Estimated by a model fitted to DFT

According to ML-predicted HSE06 hybrid DFT, the N–N complex (N_{i}–N_{i}) in baddeleyite-type HfO2 has a complex binding energy for (N_{i}–N_{i})^-6 from N_{i}^-3 + N_{i}^-3 (energy cost of separating the pair) of -1.05 eV.